In place of calculations or measurements, all entries below give a machine-learned model's estimate of what the named method would yield. Some random noise has been added.

Estimated interface segregation energy (referenced to the dopant inside the semiconductor, negative if the best interface site attracts it) for a substitutional Al atom at the interface of Si(110) with an overlayer of CuTe (remark: an idealized interface) (surrogate r2SCAN): about -1.2 eV.
If you need the work of separation after relaxation for an overlayer of Cr(110) on Na₂O(111) (antifluorite structure) with 6.7 atoms of O per square nanometre at the buried interface (remark: not checked against measurements), surrogate r2SCAN gives 0.2 J/m2.
In surrogate HSE06, the binding energy of the added interstitial associated with Mo at an interstitial site trapped by the dopant-decorated vacancy As3V in diamond-cubic Ge (Fd-3m) (remark: all defects neutral) is about 2.3 eV.
For a system consisting of the Cu interstitial trapped by a complex of one vacancy and three Mg on adjoining lattice sites in diamond-cubic germanium (Fd-3m), the surrogate HSE06 capture energy (drop in energy on adding one neutral interstitial to the neutral cluster) is 2.0 eV.
The surrogate HSE06 data give the E_b (positive means attraction) for neutral defects for a pair made of a substitutional zinc impurity and a substitutional chlorine impurity (ZnGe–ClGe) in Ge as 1.5 eV.
The surrogate HSE06 result for the stepwise interstitial binding energy of a single Al interstitial attached to a dopant-vacancy complex of composition InV in α-germanium (remark: all defects neutral) is about 4.2 eV.
